Estimated by a model fitted to DFT

crystal	functional	work of separation [J/m²]
Ir3Si(001) [I4/mcm]/Zn(0001) [P63/mmc] interface	surrogate r2SCAN+rVV10	3.7
NiO(100) [Fm-3m]/LaCuOS(001) [P4/nmm] interface	surrogate r2SCAN+rVV10	1.4